{"formula": "TiRhIn intermetallic", "sg": "P6_3/mmc", "xc": "ML-DFT-r2SCAN", "ρ_0λ along the best axis [×10⁻¹⁶ Ω m²]": 15.8}